At the ML-r2SCAN level, Y6SO12 in R-3 (calculated at 300 K) shows a four phonon percent of heat carrying phonons scattering of 5.9.
According to ML-r2SCAN, HfTiV2Zn2O11 in Cmmm (calculated at 300 K) has a four phonon percent of heat carrying phonons scattering of 16.7.
At the ML-r2SCAN level, SrCS2 in R-3m (calculated at 300 K) shows a four phonon percent of heat carrying phonons scattering of 23.6.
According to ML-r2SCAN, TiCO4 in I-4m2 (at 300 K) has a four phonon percent of heat carrying phonons scattering of 9.9.